Neither calculated nor measured, every value below is a machine-learned model's estimate of what the named method would find. Some random noise has been added.

At the surrogate hybrid DFT (HSE06) level, the trapping energy (energy released when the neutral cluster binds one more neutral interstitial) for the defect in diamond-cubic Ge made by adding an interstitial nitrogen atom to a vacant site bordered by one C in substitutional positions is 3.38 eV.
Surrogate hybrid DFT (HSE06) puts the binding energy (positive if they attract) (between neutral defects) for the B_Si–P_Ge complex in zinc-blende Si0.5Ge0.5 (#216, ordered alloy structure) at 1.4 eV.
Note that the surrogate hybrid DFT (HSE06) complex binding energy for neutral defects (energy released on pairing) for the complex formed by a substitutional fluorine impurity at the germanium site and an interstitial zinc atom in zinc-blende SiGe (No. 216, chemically ordered alloy) is 3.6 eV.
Surrogate hybrid DFT (HSE06) | a vacancy whose nearest neighbours include three As and one Se in diamond-cubic Ge | total binding energy (fully separated minus clustered, neutral charge states throughout) | 7.0 eV
When S<sub>Ge</sub>–Sb<sub>Ge</sub> in zinc-blende GeSi (long-range-ordered alloy) is treated with surrogate hybrid DFT (HSE06), the binding energy of the complex (neutral pair from neutral constituents, isolated defects minus complex) is 0.7 eV.
Within the surrogate hybrid DFT (HSE06) approximation, the total binding energy (fully separated minus clustered, neutral charge states throughout) for the Sb2Bi2V cluster in diamond cubic elemental silicon (Fd-3m) takes the value about 6.5 eV.
Based on surrogate hybrid DFT (HSE06), the E$_{bind}$ for neutral pair from neutral constituents (energy cost of separating the pair) for As on Ge's site next to As on Ge's site in diamond-cubic Ge (Fd-3m) is estimated at about 0.54 eV.
As for a single hafnium interstitial bound to the vacancy-dopant cluster Zn2V in diamond-cubic germanium (Fd$\bar{3}$m, no. 227) (remark: all defects neutral), the incremental interstitial binding energy with surrogate hybrid DFT (HSE06) comes out at 2.2 eV.
In the case of Si containing interstitial fluorine attached to a monovacancy with four Mg substituted in its first shell, the attachment energy (one extra neutral interstitial joining a neutral cluster, positive if bound) from surrogate hybrid DFT (HSE06) is 4.3 eV.
We consider a single platinum interstitial added to the P4V complex in Ge, for which the surrogate hybrid DFT (HSE06) interstitial trapping energy (energy before capture minus energy after, neutral charge states throughout) is 3.74 eV.
Q: What is the surrogate hybrid DFT (HSE06) interstitial binding energy (relative to the existing neutral cluster and a distant neutral interstitial, positive if bound) for interstitial hafnium attached to the dopant-decorated vacancy In3V in diamond cubic Si (Fd-3m)? A: about 1.9 eV.
The Eb (positive if bound) for neutral pair from neutral constituents obtained with surrogate hybrid DFT (HSE06) for an O–F defect pair (O_i–F_Si) in zinc-blende Si0.5Ge0.5 (long-range-ordered alloy) is 1.7 eV.
Applied to Mn in an interstitial position next to W in an interstitial position (Mn_i–W_i) in zinc-blende SiGe (chemically ordered alloy), surrogate hybrid DFT (HSE06) gives the association energy for neutral pair from neutral constituents (isolated defects minus complex) as about 0.4 eV.
